At the ML-DFT-r2SCAN level, Au6CdPd (I4/mmm, no. 139) shows a predicted band gap with spin-orbit coupling of 0.00 eV.

According to ML-DFT-r2SCAN, ZrMgCu4 (P63/mmc) has a largest atomic moment of 0.198 μB.